At the ML model of the study of adsorption in HSE06+D4 (starting from r2SCAN's structures) level, V<sub>3</sub>Nb<sub>3</sub>Ge<sub>2</sub>(10-11) surface in R32, No. 155 shows an adsorption energy of F by HSE06+D4 of -2.50 eV.

According to ML-r2SCAN+rVV10 with HSE06 band edges, β-Mo<sub>2</sub>N(001) on top of hexagonal molybdenum diselenide (0001) (remark: this method failed a lab check) has an electron barrier of 0.42 eV.

At the ML-r2SCAN+rVV10 level, Np<sub>2</sub>VCl<sub>8</sub>(001) surface in C2/m, No. 12 shows a surface energy of 0.28 J/m².

According to ML-r2SCAN+rVV10, the niobium(110)–monolayer zirconium diselenide interface has a unrelaxed work of separation of 2.16 J/m².

According to ML-DFT (r2SCAN), a neutral platinum vacancy (V<sub>Pt</sub>) in Ca<sub>5</sub>Pt<sub>2</sub>Al<sub>3</sub> in Cmcm, No. 63 (Pt-rich) has a defect formation energy of 3.22 eV.

At the ML-DFT (r2SCAN) level, the (211) surface of Lu2Rh2In in P4/mbm shows a work function of 3.72 eV.

According to ML-DFT (r2SCAN), a neutral oxygen vacancy (V<sub>O</sub>) in SbON in C2/m, No. 12 (O-rich) has a defect formation energy of 3.00 eV.

According to ML-r2SCAN+U and HSE06, Al<sub>5</sub>O<sub>8</sub> in C2/m, No. 12 has an electronic permittivity of 3.04.

At the ML-DFT (r2SCAN) level, P solute in Pt at 500 K shows a free energy of segregation to grain boundaries of -1.46 eV.

At the ML-r2SCAN+rVV10 level, a-Ta<sub>0.46</sub>Te<sub>0.41</sub>Si<sub>0.13</sub>O<sub>2.23</sub> (remark: a learned potential made the glass) shows a formation energy of -2.28 eV/atom.

At the ML-HSE06 with spin–orbit coupling level, the AlAs<sub>1−x</sub>P<sub>x</sub> (x = 0.125)/In<sub>x</sub>Al<sub>1−x</sub>As (x = 0.125) heterojunction on In<sub>0.375</sub>Ga<sub>0.625</sub>As(001) (remark: this method failed a lab check) shows a hole barrier from the first layer into the second of -0.07 eV.

At the ML-r2SCAN+rVV10 level, the (100) surface of FeGe3S8F48 in C2/m shows an ionization potential of 7.28 eV.

According to ML-hybrid DFT (HSE06), Fe on In's site in In3PO4 in P63 (remark: further charges may be stable) has a transition level above valence band (0/-1) of 1.02 eV.

According to ML-hybrid DFT (HSE06), Mg<sub>8</sub>Zn<sub>7</sub>TcTe<sub>16</sub> in R3m, No. 160 has a predicted band gap of 1.76 eV.

According to an ML model of a dielectric-dependent hybrid with spin–orbit coupling, the Y<sub>x</sub>Bi<sub>1−x</sub>ScO<sub>3</sub> (x = 0.5)/calcium stannate heterojunction on La<sub>0.5</sub>Y<sub>0.5</sub>ScO<sub>3</sub>(001) (remark: this method failed a lab check) has a hole barrier from the first layer into the second of 1.69 eV.

At the ML-DFT (r2SCAN) level, Pb<sub>2</sub>HfO<sub>6</sub> in P4<sub>2</sub>/mnm, No. 136 shows an electronic permittivity by r2SCAN of 5.57.